Surrogate-model predictions for materials that may not exist (not simulated directly):

When the Bi$_8$MnPd$_3$(001) surface (space group P2/m) is calculated with ML-r²SCAN+rVV10, the work function is 4.3 eV.
We ran ML-r²SCANh on Ag$_4$BGaSe$_5$ (space group P2$_1$) and found that its predicted band gap is 1.5 eV.
We ran ML-DFT-r2SCAN on the Va$_{\mathrm{Se}}^{0}$ defect in Ba$_2$S$_2$Se$_2$SiZn (space group C2) (selenium-rich environment) and found that its E$_{form}$ is 3.1 eV.
We ran ML-r²SCAN+rVV10 on the bromotrifluoromethane(111) surface (space group Cmce) and found that its surface energy γ is 0.1 J m⁻².
We ran ML-DFT-r2SCAN on LaMg$_2$O$_5$Sc (space group Cmcm) and found that its effective mass of electrons is 1.0 mₑ.
We ran ML-DFT-r2SCAN on Al$_6$GaZn (space group P4/mmm) and found that its intraband plasma frequency is 9.9 eV.
When In$_3$P$_2$Sb (space group Cc) is calculated with ML-r²SCAN+rVV10, the κ$_L$ (avg., isotopically pure, 300 K, r2SCAN-BTE) is 15 W m-1 K-1.
We ran ML-r²SCAN+rVV10 on Br$_4$Cl$_2$PuRb$_2$ (space group C2/m) and found that its hole mass is 2.5 mₑ.
We ran ML-DFT-r2SCAN on Y in W at 450 K and found that its grain boundary segregation free energy is -1.9 eV.
When C2/m MgV2O6(001) on R-3m MgCN2(01-12) is calculated with ML-r²SCAN+rVV10 with HSE06 band edges, the valence band offset (MgV$_2$O$_6$ relative to MgCN$_2$) is -1.6 eV.
When Fm-3m Al(111) on Pmc21 ScAlN2(010) [wurtzite (10-10)] is calculated with ML-r²SCAN+rVV10 with HSE06 band edges (remark: this method failed a lab check), the Schottky barrier height for electrons is 1.5 eV.
We ran ML-DFT-r2SCAN on SrAcIn2 (space group Fm-3m) and found that its bulk modulus B$_0$ is 37 GPa.
When Ca2Mg2Sb2O (space group I4/mmm) is calculated with ML-DFT-HSE06, the high-frequency relative permittivity is 8.
We ran ML-DFT-HSE06 on the B$_2$Ca$_3$MoO$_8$(11$\bar{1}$) surface (space group C2/m) (from the bulk band edges) and found that its ionisation energy is 4.5 eV.
We ran ML-r²SCAN+rVV10 on ordered MgTe$_{0.75}$Se$_{0.25}$ (space group R3m) and found that its effective mass of electrons is 0.24 mₑ.
We ran ML-r²SCAN with HSE06's shift on melt-quenched amorphous boron bismuth magnesium oxynitride (B$_{0.45}$Bi$_{0.35}$Mg$_{0.2}$O$_{0.657}$N$_{0.495}$) (remark: a learned potential made the glass; this method failed a lab check) and found that its predicted E$_{Tauc}$ is 2.9 eV.
When the Ag$_8$F$_{28}$Sc$_4$TiZn$_3$(010) surface (space group Pm) is calculated with ML-DFT-r2SCAN, the surface energy γ is 0.4 J m⁻².
When melt-quenched amorphous aluminum silicon lanthanum oxynitride (Al$_{0.71}$Si$_{0.17}$La$_{0.12}$O$_{0.912}$N$_{0.449}$) is calculated with ML-DFT-HSE06 (remark: a learned potential made the glass), the predicted band gap E$_g$ including band-tail states is 4.1 eV.
We ran ML-DFT-r2SCAN on AsO$_{12}$Y$_6$ (space group R$\bar{3}$) (remark: without LO-TO splitting) and found that its highest phonon wavenumber at q = 0 (without LO–TO splitting) is 676 cm-1.
When the Fe$_3$O$_7$Os(100) surface (space group P$\bar{1}$) is calculated with ML-r²SCAN+U, the surface energy γ is 1.1 J m⁻².
When Pb(001) on Al-terminated 312 MAX-structured Ti$_3$AlC$_2$(0001) is calculated with ML-r²SCAN+rVV10 (remark: this method failed a lab check), the separation work is 1.2 J m⁻².
When melt-quenched amorphous As$_{0.43}$Te$_{0.35}$Ga$_{0.22}$ is calculated with ML-r²SCAN+rVV10 (remark: a learned potential made the glass), the energy of formation ΔE$_f$ is -0.1 eV atom⁻¹.
When melt-quenched amorphous ZrSiGeO$_x$ (Zr:Si:Ge = 63:25:12) is calculated with ML-r²SCAN+rVV10 (remark: a learned potential made the glass), the material density is 4.5 g/cm³.
We ran ML-DFT-HSE06 on the P$_{\mathrm{S}}$ defect in InS$_3$Si (space group P$\bar{3}$1m) (remark: further charges may be stable) and found that its ε(−1/0) − E$_v$ is 1.0 eV.
When the ordered Na$_4$Sn$_6$Te$_{1.5}$S$_{9.5}$(310) surface (space group P$\bar{4}$3m) is calculated with ML-r²SCAN+rVV10, the surface energy γ is 0.4 J m⁻².
We ran ML-DFT-r2SCAN on the Va$_{\mathrm{Y}}^{0}$ defect in GaTe$_4$Y$_5$ (space group C2/m) (yttrium-rich environment) and found that its E$_{form}$ is 1.7 eV.
We ran ML-r²SCAN+rVV10 on the (13-1) surface of GaC (space group Cm) and found that its ionisation energy is 4.6 eV.
We ran ML-DFT-r2SCAN on a W$_3$Cr gate electrode on a-ZrO$_2$ (remark: a learned potential made the glass; this method failed a lab check) and found that its effective work function (EWF) is 4.0 eV.
We ran ML-r²SCAN with HSE06 band edges on Er$_2$Pt/Si(110), with S segregation (remark: this method failed a lab check; 4f levels left out) and found that its Schottky barrier height for electrons is 0.4 eV.
We ran ML-r²SCAN+rVV10 with HSE06 band edges on a Zr$_2$Ni(110) [I4/mcm]/GaN(111)A [F$\bar{4}$3m] stack (remark: this method failed a lab check) and found that its Schottky barrier height for electrons is 0.9 eV.
When an In$_{0.1875}$Al$_{0.6875}$Ga$_{0.125}$As/GaP$_{0.4375}$As$_{0.5625}$ heterostructure (substrate: GaAs(001)) is calculated with ML-HSE06+SOC (remark: this method failed a lab check), the valence band offset (In$_{0.1875}$Al$_{0.6875}$Ga$_{0.125}$As relative to GaAs$_{0.5625}$P$_{0.4375}$) is -0.2 eV.
When Al migration by the vacancy mechanism in RuGa2Al (space group P42nm) (path: the easiest) is calculated with ML-HSE06 on a learned potential's paths, the barrier height for migration is 1.4 eV.